# Neural-network predictions for possibly hypothetical materials (not simulated directly)

[ML-r2SCAN meta-GGA] orthorhombic Mg4Zr6Ti3O12 (magnesium zirconium titanium oxide) (space group Cmce, no. 64): ρ_0λ along the best axis = 38.5 ×10⁻¹⁶ Ω m²
[ML-r2SCAN meta-GGA] orthorhombic Hf3Np2Sn5S5 (hafnium neptunium tin sulfide) (space group Pmm2, no. 25): interband imaginary permittivity ε″ at 0.5 eV = 29.3